Machine-learning estimates, not calculations

wurtzite AlN, 1NN complex of Si substituting for N with Sc substituting for Al by ML-predicted HSE06 (remark: shallow levels aren't counted) → E(+4/+3) − E_VBM 0.34 eV
baddeleyite (zirconia), complex of interstitial vanadium and a tungsten-for-zirconium substitution by ML-predicted HSE06 hybrid DFT (remark: shallow levels aren't counted) → E(3+/2+) - E$_{VBM}$ 2.81 eV
zinc-blende SiGe, complex of a boron atom occupying a germanium site and a Ni_i interstitial, an ordered alloy by ML-predicted HSE06 (remark: shallow levels aren't counted) → transition level above valence band (+1/0) 0.02 eV
BN [F-43m], nearest-neighbour pair of the N vacancy and Sc at a site normally held by B by ML-predicted HSE06 (remark: shallow levels aren't counted) → transition level above valence band (+1/0) 3.54 eV
HfO2 [Pca21], single B atom replacing Hf with the Y_Hf substitutional defect as its nearest neighbour by ML-estimated HSE06 (remark: shallow levels aren't counted) → 0/-2 level, VBM-referenced 1.43 eV
crystalline InGaZnO4, with Ga and Zn ordered in rows, Ga on Zn's site next to W on In's site by ML-predicted HSE06 (remark: shallow levels aren't counted) → transition level above valence band (+4/+3) 1.78 eV
α-quartz SiO2, F on O's site next to Lu on Si's site by surrogate HSE06 (remark: shallow levels aren't counted) → ε(+1/0) referenced to the valence band edge 0.91 eV
4H-SiC, nearest-neighbor pair of substitutional indium on the carbon sublattice and chlorine replacing a carbon atom by ML-HSE06 (remark: shallow levels aren't counted) → +3/+2 level, VBM-referenced 0.46 eV